Estimates from a network trained on simulations for real and hypothetical materials:

compound	space group	case	theory	remark	result
Sr$_3$Ca$_6$ScFe$_3$Au$_{13}$	#156	-	ML-DFT-r2SCAN	-	reflectance at the local minimum of the reflection spectrum 46.7 %
FrYF$_4$	#55	-	ML-DFT-r2SCAN	-	electronic band gap at the r2SCAN level without SOC 6.94 eV
MgCo$_2$(SO$_4$)$_4$	#43	-	ML-DFT-r2SCAN	-	predicted hydrostatic deformation potential of the lowest direct gap (dE/d ln V) -1.58 eV
SrCa$_2$As$_2$	#164	-	ML-r²SCAN+rVV10	-	largest phonon band gap 2 cm⁻¹
Mo3Zn4	I4/mmm	-	ML-DFT-r2SCAN	-	modulus of elasticity in tension 212 GPa
Lu3TlO6	R-3	Zr on Lu's site, in the growth that favours it most	ML-r²SCAN with HSE06 band edges	further charges may be stable	E$_f$(q = -1, E$_F$ = E$_{VBM}$) 4.62 eV
Mg$_5$In	#65	-	ML-DFT-r2SCAN	-	imaginary permittivity ε″ at 633 nm 12.8
TaCu$_2$Se$_2$	#139	neutral Se vacancy defect (Vac$_{\mathrm{Se}}$)	ML-DFT-r2SCAN	-	change in net spin moment caused by a single vacancy 0.004 μ_B
Mg$_4$PdPt$_{15}$	#123	-	ML-DFT-r2SCAN	-	negative of the ratio of the real to the imaginary part of the permittivity at 633 nm 0.67
CsScTiSi$_2$Te$_{10}$	#19	-	ML-r²SCAN+rVV10 and HSE06	-	highest piezoelectric harvester figure of merit 0.21 GPa
Li$_2$Ca$_4$Mg$_3$Al$_2$Zn	#123	-	ML-DFT-r2SCAN	-	imaginary part of the interband dielectric function at 0.75 eV 39.4
Zn2Ti3O8	P63mc	-	ML-DFT-r2SCAN	-	vibrational free energy F$_{vib}$ at T = 298 K 44 meV atom⁻¹
La$_2$In$_4$Ga$_2$NiPd$_7$	#12	-	ML-DFT-r2SCAN	-	imaginary part of the interband dielectric function at 0.5 eV 97
Y$_3$Zn$_9$AgRu	#6	-	ML-DFT-r2SCAN	-	lowest Drude plasma frequency 2.20 eV
In$_2$Cu$_3$Sb$_3$Se$_6$S$_5$	#36	-	ML-r²SCAN+rVV10 and r²SCAN	-	vibrational frequency with the highest IR intensity 222 cm⁻¹
NbSI	#160	-	ML-r²SCAN+rVV10	-	Debye temperature θ$_D$ 247 K
HgZnS$_2$	#33	-	ML-r²SCAN shifted to the HSE06 gap	-	refractive-index anisotropy at 589 nm 0.065
CaSc$_3$Al$_8$	#156	-	ML-DFT-r2SCAN	-	reflectance at the local minimum of the reflection spectrum 53.6 %
KLa$_2$NbO$_6$	#12	-	ML-DFT-r2SCAN	-	c-axis electron effective mass 3.2 m₀
Na$_2$Sr$_2$Lu$_2$Mg$_2$O$_7$	#166	-	ML-DFT-r2SCAN	-	modulus of elasticity in tension 130 GPa
Ba$_3$CaCr$_2$N$_6$	#164	-	ML-DFT-r2SCAN	-	c-axis electron effective mass 2.9 m₀
Mn$_8$AlV$_3$O$_4$	#139	-	ML-DFT-r2SCAN	-	cell volume per atom 12.2 Å^3/atom
CsSbO$_3$	#148	-	ML-r²SCAN and r²SCAN+rVV10	-	normal-incidence reflectance below the band gap 0.077
RbC4N5	P21/c	-	ML-r²SCAN shifted to the HSE06 gap	-	reciprocal dispersive power 28.1
Ba4PO	Cm	-	ML-r²SCAN+rVV10	-	cell volume per atom 42.9 Å^3/atom
RbCo(MoO$_4$)$_2$	#2	-	ML-r²SCAN+U shifted to the HSE06 gap	-	long-wavelength limit of the optical refractive index n$_∞$ 1.97
LiMg4Sb3	Pmn21	at 300 K	ML-r²SCAN+rVV10	-	4ph percentage of the scattering rate of heat-carrying modes 15.8
NaLi$_3$Cl$_4$	#121	-	ML-r²SCAN + SOC	-	spin splitting of the conduction band 0.0 meV
Ir(111) on a Ta-terminated Ta$_2$AlC(0001) substrate	-	-	ML-r²SCAN+rVV10	this method failed a lab check	adhesion energy W$_{ad}$ (capped at twice the metal's surface energy) 6.1 J m-2
MnTa$_2$S$_6$	#162	-	ML-r²SCAN+rVV10	-	cell volume per atom 19.8 Å^3/atom
Nb$_{12}$Zn$_2$CoF$_3$	#38	-	ML-DFT-r2SCAN	-	maximum plasma frequency 2.50 eV
Zn(0001) on an YSi(010) substrate	-	-	ML-r²SCAN+rVV10	this method failed a lab check	wetting angle θ 0 degrees